Approximate values from a learned model for known or invented materials (not simulated directly)

Pt₃Si(10-1) contact to AlGa₃N₄(010) [wurtzite (11-20)] by ML-r²SCAN+rVV10 with HSE06 band edges (remark: this method failed a lab check) => electron injection barrier 1.78 eV
P63/mmc Sr(10-10) on Cmcm Sr3Sn2O7(100) by ML-r²SCAN+rVV10 with HSE06 band edges (remark: this method failed a lab check) => electron injection barrier -0.12 eV
TbMg(100) contact to Cu₂ZnSnSe₄(100) by ML-r²SCAN+rVV10 with HSE06 band edges (remark: this method failed a lab check; 4f levels left out) => electron injection barrier -0.04 eV
RuO₂(100) contact to c-BN(110) by ML-r²SCAN+rVV10 with HSE06 band edges (remark: this method failed a lab check) => electron injection barrier 4.37 eV